rhombohedral Ba$_{3}$As$_{2}$O$_{8}$(01-12) with a trigonal SiTe$_{2}$(10-10) overlayer by ML-r²SCAN+rVV10 with HSE06 band edges (remark: this method failed a lab check) -> E$_{c}$ − E$_{F}$ at the interface 3.45 eV
amorphous Ge7Te65Se28 by ML-r²SCAN+rVV10 (remark: a learned potential made the glass) -> energy of formation ΔE$_{f}$ 0.06 eV/atom
TiSr in contact with a-ZrO$_{2}$ by ML-r2SCAN (remark: a learned potential made the glass) -> work per unit area to separate the interface without relaxation 3.34 J/m²
LaMg$_{2}$ (space group R-3m) by ML-r2SCAN (remark: without LO-TO splitting) -> highest phonon wavenumber at q = 0 (without LO–TO splitting) 253 1/cm
Hg$_{3}$Te$_{2}$S (space group Immm) by ML-r²SCAN+rVV10 -> estimated VBM–CBM gap 0.00 eV
SbI2F (space group P-1), (100) surface by ML-r²SCAN+rVV10 -> ionization potential (IP) 6.50 eV
Co$_{2}$GaRh$_{3}$O$_{8}$ (space group P-3m1) by ML-r²SCAN+rVV10 -> formation energy -1.20 eV/atom
CdGa$_{12}$P$_{12}$S (space group R3) by ML-r2SCAN -> optical dielectric constant calculated with r2SCAN 9.1
ScTaC (space group Pmn21), neutral C vacancy, C-rich by ML-r2SCAN -> formation energy E$_{f}$ 2.80 eV
cubic BaO(100)/α-Bi$_{2}$Ti$_{4}$O$_{11}$(100), lattice match 2 by ML-r²SCAN+rVV10 (remark: this method failed a lab check) -> W$_{sep}$ 0.80 J/m²
single-layer TiS$_{3}$ supported on WSi$_{2}$(110) by ML-r²SCAN+rVV10 -> energy per unit area to separate the interface into unrelaxed slabs 1.90 J/m²
Y3AgGa3Ge2 (space group P-62m) by ML-r2SCAN -> estimated VBM–CBM gap 0.00 eV